Q: What does ML-r²SCAN give for the orthorhombic yttrium cobalt silicide Y3Co2Si7(001) surface in Amm2?
A: The workfunction is 4.2 eV.

Q: What does ML-r2SCAN+D4 give for the monoclinic CaGeSi(110) surface in C2/m?
A: The workfunction is 3.7 eV.

Q: What does ML-r2SCAN+rVV10 give for monoclinic C8H10BrN3O2 in Cc?
A: The ΔHf is -0.2 eV/atom.

Task: estimate the ML-r²SCAN result for tetragonal Co-Au-Al compound Co4Au4Al in I4/mmm.
Answer: modulus of rigidity 42 GPa

Task: estimate the ML model of a dielectric-dependent hybrid + spin-orbit coupling result for the junction between LaAl0.25Ga0.75O3 and BiAlO3 (substrate: BiInO3(001)) (remark: this method failed a lab check).
Answer: valence band offset (LaAl0.25Ga0.75O3 relative to BiAlO3) -0.5 eV

Task: estimate the ML-DD-RSH-CAM result for the Ba_K defect in monoclinic K2TeI6 in P2_1/c (remark: further charges may be stable).
Answer: acceptor level (0/1-) above Ev 2.2 eV

Q: What does ML-r2SCAN+D3 give for a-P-Ge-Se-Te (27 at.% Ge, 19 at.% Se and 14 at.% Te, balance P) (remark: a learned potential made the glass)?
A: The formation energy per atom (ΔEf) is 0.0 eV/atom.

Task: estimate the ML-HSE06 result for O on P's site in BaPt2P3 in P21/c (remark: further charges may be stable).
Answer: donor level (1+/0) above Ev 0.3 eV

Task: estimate the ML-r2SCAN+rVV10 result for bilayer TiGeTe (remark: this method failed a lab check).
Answer: ideal work of separation 0.46 J/m^2

Q: What does ML-r²SCAN give for a solid solution of cadmium in aluminum at a temperature of 450 K?
A: The ΔG_seg (bulk → GB) is -0.4 eV.

Q: What does ML-r²SCAN give for LiPbI3 in P21/m?
A: The ion-clamped dielectric constant (r²SCAN) is 4.6.

Q: What does ML-HSE06 give for the Se_O defect in hexagonal barium oxide BaO in P6_3/mmc (remark: further charges may be stable)?
A: The acceptor level (0/1-) above Ev is 4.1 eV.

Task: estimate the ML-r²SCAN result for triclinic Mo3TeO12 in P1.
Answer: ΔHf -1.7 eV/atom

Q: What does ML-r²SCAN give for tetragonal Ca-Ir-Al compound CaIrAl5 in P4/mmm?
A: The modulus of rigidity is 65 GPa.

Task: estimate the ML-r²SCAN result for the hexagonal Ta3Ge2W(0001) surface in P6_3/m.
Answer: workfunction 4.0 eV

Q: What does ML-r²SCAN give for the monoclinic Ir-Bi compound Ir5Bi4(113) surface in P2_1/m?
A: The workfunction is 4.2 eV.